Estimated by a model fitted to DFT

Within estimated r²SCAN+rVV10, a film of I4/mmm TiAl₃(101) on Pmn2₁ Cu₃AsS₄(010) (remark: this method failed a lab check: work of separation) is found to have a work of separation of 2.7 J m⁻².

Within estimated r²SCAN+rVV10, a film of Fm3̄m Pt(100) on I4̄2d CdGeAs₂(110) (remark: this method failed a lab check: work of separation) is found to have a work of separation of 3.5 J m⁻².

Within estimated r²SCAN+rVV10, a film of Im3̄m V(100) on Fm3̄m ScB₁₂(110) is found to have a work of separation of 6.3 J m⁻².

a film of Fm3̄m Rh(111) on P6/mmm SrPd₅(101̄0) was studied in estimated r²SCAN+rVV10, where its work of separation equals 3.4 J m⁻².

Pm-3m LuPd(100) on C2/c LaNbO4(110) was studied in estimated r²SCAN+rVV10 (remark: this method failed a lab check: work of separation), where its work of separation equals 1.5 J m⁻².

Within estimated r²SCAN+rVV10, Pt(111) on top of CrB-type NbB(010) (remark: this method has passed no lab check, and failed one on pairs that react) is found to have a work of separation of 5.5 J m⁻².

Within estimated r²SCAN+rVV10, a film of Pnnm CuSe₂(101) on Fm3̄m TiN(100) is found to have a work of separation of 1.2 J m⁻².

Within estimated r²SCAN+rVV10, a film of P6₃/mmc Zr₂InN(0001) on Fm3̄m BaF₂(111) (remark: this method failed a lab check: work of separation) is found to have a work of separation of 0.6 J m⁻².

P63/mmc LiNbO2(0001) on P42/ncm AuBr(001) was studied in estimated r²SCAN+rVV10, where its work of separation equals 0.7 J m⁻².

Within estimated r²SCAN+rVV10, a film of Immm LiC(101) on P6₃mc AlN(101̄0) is found to have a work of separation of 1.6 J m⁻².

Within estimated r²SCAN+rVV10, a film of Fm3̄m Yb(110) on Pnma CaTiO₃(010) (remark: this method failed a lab check: work of separation) is found to have a work of separation of 2.2 J m⁻².

Within estimated r²SCAN+rVV10, R-3 MgPSe3(0001) on F-43m BP(111)B is found to have a work of separation of 0.3 J m⁻².

a film of Pm3̄m TbHg(110) on Fm3̄m CoSi₂(111) was studied in estimated r²SCAN+rVV10, where its work of separation equals 2.6 J m⁻².

Within estimated r²SCAN+rVV10, a film of Pm3̄m TbHg(100) on P4/mbm V₃B₂(100) is found to have a work of separation of 3.7 J m⁻².

Fe(110) on KBr(001) (rock salt structure) was studied in estimated r²SCAN+rVV10 (remark: this method failed a lab check: a work of adhesion's change between two substrates), where its work of separation equals 0.4 J m⁻².

a film of I4/mmm MoSi₂(001) on I4̄ Ni₃P(110) was studied in estimated r²SCAN+rVV10, where its work of separation equals 3.1 J m⁻².

a film of Pm3̄m CoAl(110) on P3̄m1 La₂O₂S(0001) was studied in estimated r²SCAN+rVV10 (remark: this method failed a lab check: work of separation), where its work of separation equals 1 J m⁻².

Within estimated r²SCAN+rVV10, Pm-3m ScAl3(100) on Pnma NdScO3(101) (remark: this method failed a lab check: work of separation) is found to have a work of separation of 1.8 J m⁻².

Within estimated r²SCAN+rVV10, a film of I4/mmm Pt₂Si(100) on Cmcm ZrSi₂(010) is found to have a work of separation of 3.2 J m⁻².

Within estimated r²SCAN+rVV10, a film of P6₃/mmc Zr(0001) on P3̄m1 SnS₂(0001) (remark: this method failed a lab check: work of separation) is found to have a work of separation of 3.4 J m⁻².

a film of Pbcn Mo₂C(101) on I4₁/amd TbPO₄(100) was studied in estimated r²SCAN+rVV10 (remark: this method failed a lab check: work of separation), where its work of separation equals 1.5 J m⁻².

a film of Pm3̄m YZn(100) on Fd3̄m Ca₂Nb₂O₇(110) was studied in estimated r²SCAN+rVV10 (remark: this method failed a lab check: work of separation), where its work of separation equals 1.6 J m⁻².

Within estimated r²SCAN+rVV10, P4/nmm CuMnAs(001) on Fm-3m YN(100) (remark: this method failed a lab check: work of separation) is found to have a work of separation of 1.8 J m⁻².

a film of Pnma NiGe(001) on Fm3̄m Pt(110) was studied in estimated r²SCAN+rVV10, where its work of separation equals 3.9 J m⁻².

Fd-3m MgCu2(100) on Pca21 HfO2(100) was studied in estimated r²SCAN+rVV10 (remark: this method failed a lab check: work of separation), where its work of separation equals 1.6 J m⁻².

Within estimated r²SCAN+rVV10, Al(111) on Al-ended Ti3AlC2(0001) (312 MAX structure) (remark: this method has passed no lab check, and failed one on pairs that react) is found to have a work of separation of 2.2 J m⁻².

Within estimated r²SCAN+rVV10, Be(0001) on NbB(010) (CrB structure) (remark: this method has passed no lab check, and failed one on pairs that react) is found to have a work of separation of 4 J m⁻².

a film of P3̄m1 TiSe₂(0001) on F4̄3m GaSb(100) was studied in estimated r²SCAN+rVV10 (remark: this method failed a lab check: work of separation), where its work of separation equals 0.4 J m⁻².

Within estimated r²SCAN+rVV10, a film of Fm3̄m Cu(110) on Pna2₁ ZnCl₂(010) (remark: this method failed a lab check: work of separation) is found to have a work of separation of 1 J m⁻².

a film of P6/mmm TiB₂(101̄1) on Fm3̄m NbC(100) was studied in estimated r²SCAN+rVV10, where its work of separation equals 2.7 J m⁻².

Within estimated r²SCAN+rVV10, a film of P6₃/mmc Re(101̄0) on P4/mcc NbTe₄(111) is found to have a work of separation of 2.8 J m⁻².

Within estimated r²SCAN+rVV10, a film of Fm3̄m LaSb(100) on Cmcm CaPtO₃(001) (remark: this method failed a lab check: work of separation) is found to have a work of separation of 1.9 J m⁻².